Surrogate-model predictions

theta-alumina [C2/m], C replacing O next to C replacing O (C_O–C_O) by estimated hybrid DFT (HSE06) (remark: shallow levels aren't counted) → (-1/0) defect level above the top of the valence band 4.45 eV
Si2N2O [Cmc21], Zr on Si's site next to a vacancy of Si by estimated hybrid DFT (HSE06) (remark: shallow levels aren't counted) → (-4/-3) defect level above the top of the valence band 4.41 eV
monoclinic HfO2 [P21/c], In on Hf's site next to a vacancy of Hf by estimated hybrid DFT (HSE06) (remark: shallow levels aren't counted) → (-3/-1) defect level above the top of the valence band 2.12 eV
monoclinic ZrO2 [P21/c], As on Zr's site next to Mn on Zr's site by surrogate hybrid DFT (HSE06) (remark: shallow levels aren't counted) → (-5/-3) defect level above the top of the valence band 4.94 eV
cubic gallium phosphide, Y replacing Ga next to an interstitial Cr atom (Y_Ga–Cr_i) by estimated hybrid DFT (HSE06) (remark: shallow levels aren't counted) → (0/+1) defect level above the top of the valence band 1.39 eV
β-silicon nitride, Si antisite on the N site next to an interstitial K atom (Si_N–K_i) by estimated hybrid DFT (HSE06) (remark: shallow levels aren't counted) → (-2/0) defect level above the top of the valence band 5.13 eV
MgO [Fm-3m], B on Mg's site next to Zn on Mg's site by ML-hybrid DFT (HSE06) (remark: shallow levels aren't counted) → (-1/0) defect level above the top of the valence band 5.94 eV
low quartz (silica), interstitial Cu atom next to an interstitial H atom (Cu_i–H_i) by surrogate hybrid DFT (HSE06) (remark: shallow levels aren't counted) → (0/+2) defect level above the top of the valence band 3.42 eV
2H-molybdenum disulfide, Ta replacing Mo next to an interstitial Cl atom (Ta_Mo–Cl_i) by ML-hybrid DFT (HSE06) (remark: shallow levels aren't counted) → (-1/0) defect level above the top of the valence band 1.28 eV
3C-SiC [F-43m], Mg on C's site next to P on Si's site by ML-estimated hybrid DFT (HSE06) (remark: shallow levels aren't counted) → (+1/+2) defect level above the top of the valence band 0.32 eV
cubic gallium arsenide, Si replacing Ga next to Ti replacing Ga (Si_Ga–Ti_Ga) by ML-predicted hybrid DFT (HSE06) (remark: shallow levels aren't counted) → (+1/+2) defect level above the top of the valence band 0.39 eV
HfZrO4 (HZO) [Pc], Ge replacing Zr next to Na replacing Hf (Ge_Zr–Na_Hf), ordered alloy by surrogate hybrid DFT (HSE06) (remark: shallow levels aren't counted) → (0/+1) defect level above the top of the valence band 0.8 eV